Be1 F2 (space group I-43m); ML-PBE0 (remark: without LO-TO splitting); highest zone-center phonon frequency 910 cm⁻¹
O4 Sb1 Ti1 (space group P1); ML-r2SCAN+U (remark: without LO-TO splitting); highest zone-center phonon frequency 800 cm⁻¹
ordered Hg0.2Cd0.8S (space group I-4); ML-DFT-r2SCAN (remark: without LO-TO splitting); highest zone-center phonon frequency 291 cm⁻¹
Ir1 Sc3 (space group Pm-3n); ML-DFT-r2SCAN (remark: without LO-TO splitting); highest zone-center phonon frequency 260 cm⁻¹
Au2 Hf2 O5 (space group P4/mbm); ML-DFT-r2SCAN (remark: without LO-TO splitting); highest zone-center phonon frequency 767 cm⁻¹
KO3H (space group P1); ML-DFT-HSE06 (remark: without LO-TO splitting); highest zone-center phonon frequency 3285 cm⁻¹
Mn1 Te5 Zn4 (space group Amm2); ML-r2SCAN+rVV10 (remark: without LO-TO splitting); highest zone-center phonon frequency 210 cm⁻¹
Ag1 Ga1 Te2 (space group P-42_1m); ML-r2SCANh (remark: without LO-TO splitting); highest zone-center phonon frequency 211 cm⁻¹